Rough figures, taken from calculations and perturbed at random.

For vacancy-mediated vanadium diffusion on the Ir sublattice in fcc Ir, the solute–vacancy pair binding energy (negative = repulsive) at the approximate r²SCAN level of theory is about -0.19 eV.
With the approximate r²SCAN functional, the impurity energy at the interface relative to the Ge interior for substitutional Pb on the Ge site at the GaAs/Ge(110) interface (1.46×10¹⁴ cm⁻²) works out to 0.0 eV.
When the Y2MoO6(100)/Sr2ZnN2(001) interface is treated with approximate r²SCAN+rVV10, the work of separation per unit area is about 1.09 J/m².
We consider orthorhombic BaTiO3(100) on OsAl2(001), for which the approximate r²SCAN+rVV10 with HSE06 band edges Ec(BaTiO3) - Ec(OsAl2) is about -0.5 eV.
If approximate r²SCAN+rVV10 with HSE06 band edges is used for SrS(100) on Ag3AsS3(11-20), the resulting Ec(SrS) - Ec(Ag3AsS3) is -0.3 eV.
In the approximate HSE06 description of As on Si's site next to Ga on Si's site in alpha-quartz SiO2 (P3221), the transition level ε(0/2-) measured down from the CBM is about 2.7 eV.
Result for interfacial As-site P in the Al0.5Ga0.5As/GaAs(001) heterostructure (1.56×10¹⁴ cm⁻²), approximate r²SCAN level, dopant energy in bulk Al0.5Ga0.5As relative to bulk GaAs: about -0.2 eV.
The approximate r²SCAN with HSE06 band edges functional places the barrier height ΦBn for TiZn3 on top of Ga2AsSb(001) (remark: this method failed its lab check) at about -0.1 eV.
Approximate HSE06 | the complex formed by Li at an interstitial site and substitutional Li on the Ga site in monoclinic Ga2O3 | transition level ε(0/-) measured from the VBM | about 1.6 eV
According to approximate r²SCAN, the highest solute-jump saddle-point energy Esp for V_Ti-mediated Ni_Ti diffusion in hcp Ti equals about 0.8 eV.
[approximate HSE06] The binding energy of the complex (neutral pair from neutral constituents, > 0 is attractive) for the complex formed by substitutional Si on the Ga site and substitutional O on the P site in zinc-blende GaP is about 1.35 eV.
Here the work of separation per unit area for the TaN(10-10) [P-6m2]/CuBS2(110) interface (remark: this method failed a lab check: work of separation) is given by approximate r²SCAN+rVV10 as 0.41 J/m².
Approximate HSE06+SOC predicts the Ec(Al0.125Ga0.875P) - Ec(AlAs0.5P0.5) for the AlP0.5As0.5/Ga0.875Al0.125P heterojunction on AlP(001) to be 0.67 eV.
In this work, the Em (3D, upper bound) for P_i diffusion in 4H-SiC (charge state -1) at the approximate r²SCAN level is 2.04 eV.
